Machine-learning estimates, not calculations

Calculations on a film of SrPd₅ (0001) on PbI₂ (0001) with estimated r2SCAN+rVV10 (remark: this method failed a lab check: work of separation) yield an ideal work of separation of 0.8 J/m2.

Calculations on a film of In₄Te₃ (010) on P (010) with estimated r2SCAN+rVV10 yield an ideal work of separation of 0.2 J/m2.

Calculations on a film of HfB₂ (101̄1) on V₃B₂ (100) with estimated r2SCAN+rVV10 yield an ideal work of separation of 4.6 J/m2.

Calculations on a film of Li (111) on RbH (110) with estimated r2SCAN+rVV10 (remark: this method failed a lab check: work of separation) yield an ideal work of separation of 0.6 J/m2.